Machine-learning estimates for materials that may not exist

| Compound | Space group | Method | Remark | Result |
|---|---|---|---|---|
| Al(111)–MnP-structured PtSi(011) interface | - | ML-r2SCAN+rVV10 | this method failed a lab check | work of interfacial separation per unit area 2.0 J m-2 |
| titanium rhenium silicide (TiReSi) | No. 62 | ML-DFT (r2SCAN) | - | resistivity ρ at 300 K 67 μΩ·cm |